Surrogate-model predictions

compound	theory	remark	ideal work of separation [J/m²]
P63/mmc Os(10-11) on Pm-3m CuAu3(111)	estimated r2SCAN+rVV10	-	3.91
VIr₃ (100) (Pm-3m)/Sb₂Se₃ (100) (Pnma)	estimated r2SCAN+rVV10	this method failed a lab check: work of separation	3.02
KTaO₃ (110) with an Y (0001) overlayer	estimated r2SCAN+rVV10	this method failed a lab check: a work of adhesion's change between two substrates	2.37
Sr₂B₂O₅ (001) (P2₁/c)/LiO (11-20) (P6₃/mmc)	estimated r2SCAN+rVV10	-	1.5
I4/mmm Ba2HfS4(001) on P42/nmc HfO2(001)	estimated r2SCAN+rVV10	-	0.94
F-43m LuNiSb(110) on Pnma GdScO3(100)	estimated r2SCAN+rVV10	-	1.37
FeNi₃ (100) (Pm-3m)/V (100) (Im-3m)	estimated r2SCAN+rVV10	-	4.96
Zr₅Al₃C (10-10) (P6₃/mcm)/YGe (001) (Cmcm)	estimated r2SCAN+rVV10	-	2.08
Pmn21 AgCu2PS4(010) on Pnma MoO3(100)	estimated r2SCAN+rVV10	-	0.23
P42/mnm RuO2(110) on Pnma ZrPtGe(101)	estimated r2SCAN+rVV10	-	3.49
Ag₂F (01-11) (P-3m1)/PtGeSe (010) (Pca2₁)	estimated r2SCAN+rVV10	this method failed a lab check: work of separation	1.02
P-421m BaSe3(100) on Pm-3m K3OI(110)	estimated r2SCAN+rVV10	-	0.39